| Crystal | Space group | Method | Remark | Result |
|---|---|---|---|---|
| orthorhombic ScGe(111) grown on orthorhombic SrCaGe(100) | - | ML-r2SCAN+rVV10 | this method failed a lab check | work of separation 0.97 J m-2 |
| Th2Ni5Sb | No. 167 | ML-r2SCAN | - | plasma frequency 2.28 eV |
| Au4Ta5As4 | No. 87 | ML-r2SCAN | - | mean linear CTE at room temperature 10.5 ppm/K |
| ordered Rb0.8K0.2H | No. 87 | ML-HSE06 | - | predicted energy band gap 4.02 eV |